| Formula | Symmetry | Case | Theory | Remark | Result |
|---|---|---|---|---|---|
| Zn0.49Ge0.28In0.14Ga0.09Ox glass | - | - | ML-r2SCAN+rVV10 | a learned potential made the glass | elastic modulus 89 GPa |
| Sm3GaS6 | Cmc21 | - | ML-r2SCAN | - | elastic shear modulus 31.3 GPa |
| IrPt2Al3 | P4/mmm | (111) surface | an ML model of the study of adsorption in HSE06+D4 (starting from r2SCAN's structures) | - | adsorption energy ΔE_H calculated with HSE06+D4 -0.70 eV |
| SrZrO3/PbTiO3 heterojunction, pseudomorphic on Ba0.5Sr0.5Zr0.25Sn0.75O3(001) | - | - | an ML model of a dielectric-dependent hybrid with spin–orbit coupling | this method failed a lab check | Ev(SrZrO3) - Ev(PbTiO3) -1.55 eV |